Values estimated by a neural network.

[ML-r²SCAN+SOC] K₂LiAlF₆ in C2/m: r2SCAN gap with the coupling = 8.42 eV
[ML-r²SCAN+SOC] Ge₃SiTe₄ in Pmn2₁: r2SCAN gap with the coupling = 0.27 eV
[ML-r²SCAN+SOC] KCa₂W₂ReO₁₂ in C2/c: r2SCAN gap with the coupling = 3.31 eV
[ML-r²SCAN+SOC] BaBi2O4 in C2/m: r2SCAN gap with the coupling = 2.98 eV